Surrogate-model predictions

Crystal & Theory & Remark & Ideal work of separation [J m-2] \\
\hline
Fm$\bar{3}$m LiCl(100) with a Fm$\bar{3}$m Al(111) overlayer & surrogate r²SCAN+rVV10 & this method failed a lab check: work of separation & 0.3 \\
Cmcm ScSi(010) with a Pm$\bar{3}$m HfRu(110) overlayer & surrogate r²SCAN+rVV10 & - & 2.7 \\
Nb(110) on LaInO$_3$(010) (orthorhombic perovskite type) & surrogate r²SCAN+rVV10 & this method failed a lab check: a work of adhesion's change between two substrates & 3.4 \\
Pm-3m LaCd(100) on I41/amd ScPO4(110) & surrogate r²SCAN+rVV10 & this method failed a lab check: work of separation & 1.2 \\
P$\bar{3}$m1 PtTe$_2$(0001) with a P6$_3$/mmc ScTe(10$\bar{1}$0) overlayer & surrogate r²SCAN+rVV10 & - & 0.3 \\
Rh(111) on Ta-ended TaN(0001) (ε-TaN structure) & surrogate r²SCAN+rVV10 & this method has passed no lab check, and failed one on pairs that react & 6.8 \\
Fd$\bar{3}$m HfMo$_2$(111) with a P4/mmm FePt(101) overlayer & surrogate r²SCAN+rVV10 & - & 4.8 \\
F$\bar{4}$3m BP(110) with an I4/mmm TaNi$_2$(112) overlayer & surrogate r²SCAN+rVV10 & this method failed a lab check: work of separation & 3.5 \\